Neural-network predictions for materials that may not exist (not first-principles results):

| formula | symmetry | case | theory | remark | result |
|---|---|---|---|---|---|
| BN | F-43m | Ge on N's site | an ML model of the study of a defect (r2SCAN, against HSE06's band edges, with one trapped carrier's self-interaction removed) | further charges may be stable | formation energy of the defect with the Fermi level at mid-gap, under growth conditions that favour it 8.67 eV |
| triclinic Ba6H12K2CdN8O16 | P-1, no. 2 | - | ML-r2SCAN+U+rVV10 | - | shear modulus G 15.1 GPa |
| orthorhombic La2YTaO7 | Cmcm, no. 63 | La vacancy migration, ion charge: 3, path: the easiest | ML-r2SCAN on a learned potential's paths | - | migration barrier 2.28 eV |
| CaFe2Si2 | I4/mmm | (103) surface | ML-r2SCAN | - | specific surface energy 1.31 J/m² |
| Bi in Cu at 550 K | - | - | ML-r2SCAN | - | grain boundary segregation free energy -1.04 eV |
| tetragonal Mg2RhAg | P4/mmm, no. 123 | - | ML-r2SCAN | - | incompressibility 92 GPa |
| Au(001) on a Nb2O5(100) substrate | - | - | ML-r2SCAN+rVV10 | this method failed a lab check | ideal work of separation (W_sep) 0.65 J/m² |
| a-Se52Hf33W15 | - | - | ML-r2SCAN+rVV10 | a learned potential made the glass | Young modulus 73 GPa |
| amorphous C20N21P36B23 at 2.899 g/cm³ | - | - | ML-r2SCAN+rVV10 | a learned potential made the glass | ΔE_form -0.15 eV per atom |
| Ca2Cu3Ga | P4132 | - | ML-r2SCAN | - | incompressibility 70 GPa |
| rhombohedral KAl3(SO4)2(OH)6 | R-3m, no. 166 | V_S (q = 0), μ_S at the S-rich limit | ML-r2SCAN | - | E_form 8.95 eV |
| hexagonal Ba3MgGa3 | P63/mmc, no. 194 | - | ML-r2SCAN | - | estimated electronic band gap 0.00 eV |